Wherever a method is named below, the value is a machine-learned estimate of what it would give, not a calculation or measurement. Some random noise has been added.

Estimated HSE predicts the total neutral-cluster binding energy for a dopant-vacancy complex of composition Al2BeV in diamond cubic Si (Fd-3m) to be 3.8 eV.
For the V3Si/Si (110) interface with an extra manganese atom between lattice sites (remark: an idealized interface), the interfacial segregation energy expected from estimated r²SCAN is -2.2 eV.
According to estimated HSE, the binding energy (energy cost of separating the pair) for neutral pair from neutral constituents for N on Si's site next to interstitial W in zinc-blende SiGe (F-43m, an ordered alloy) equals about 2.54 eV.
Here the dopant segregation energy (best interface site relative to the semiconductor interior, negative if the interface is preferred) for a single chlorine interstitial in the interfacial region of Hf5Ge3/Ge (111) (remark: an idealized interface) is given by estimated r²SCAN as about -4.0 eV.
For a system consisting of a vacancy of Ge next to Te on Ge's site in diamond-cubic Ge (Fd-3m), the estimated HSE binding energy of the complex (positive if bound) for neutral pair from neutral constituents is 2.23 eV.
If estimated r²SCAN is used for antimony at a site normally held by Ge located at the Ge (100)/HfRh boundary (remark: an idealized interface), the resulting minimum segregation energy (interface minus semiconductor interior, at the most favourable site) is -1.1 eV.
Turning to a defect pair of the silver interstitial and the hafnium interstitial in disilicon dinitride oxide (Cmc2₁), the estimated HSE E_bind (isolated defects minus complex) for neutral pair from neutral constituents amounts to about 0.4 eV.
